Q: What does ML-r²SCAN give for a (01-12)-oriented rhombohedral RaNb2V2O11 surface (R-3m) (from the bulk band edges)?
A: The ionisation energy is 8.9 eV.

Task: estimate the ML-r²SCAN result for a (001)-oriented monoclinic NaAlBr4 surface (P21/c) (from the bulk band edges).
Answer: ionisation energy 7.7 eV

Task: estimate the ML-HSE result for the (100) surface plane of orthorhombic CuFeO(VO4) (Pnma) (from the bulk band edges).
Answer: ionisation energy 8.7 eV

Task: estimate the ML-HSE result for a (101)-oriented orthorhombic Sn(SeCN)F surface (Pnma) (from the bulk band edges).
Answer: ionisation energy 5.8 eV

Q: What does ML-r²SCAN give for the (100) surface of NaCd2AlS4 (I-42m) (from the bulk band edges)?
A: The ionisation energy is 6.8 eV.

Q: What does ML-r²SCAN+rVV10 give for a (112)-oriented tetragonal CsRbH2Cl4 surface (I422) (from the bulk band edges)?
A: The ionisation energy is 7.0 eV.

Q: What does ML-HSE give for a (101)-oriented monoclinic LiAg5Cl6 surface (C2/m) (from the bulk band edges)?
A: The ionisation energy is 6.9 eV.

Task: estimate the ML-HSE result for a (10-12)-oriented trigonal Rb4As2O7 surface (P-3m1) (from the bulk band edges).
Answer: ionisation energy 5.9 eV

Task: estimate the ML-r²SCAN result for the (001) surface of CO2 (Pbcn) (from the bulk band edges).
Answer: ionisation energy 9.2 eV

Task: estimate the ML-HSE result for a (001)-oriented tetragonal Sr3Ga2O6 surface (I4/mmm) (from the bulk band edges).
Answer: ionisation energy 5.0 eV

Task: estimate the ML-HSE result for a (111)-oriented cubic FeSc2S4 surface (Fd-3m) (from the bulk band edges).
Answer: ionisation energy 5.2 eV

Task: estimate the ML-HSE result for a (101)-oriented orthorhombic Li2NiO2 surface (from the bulk band edges).
Answer: ionisation energy 4.8 eV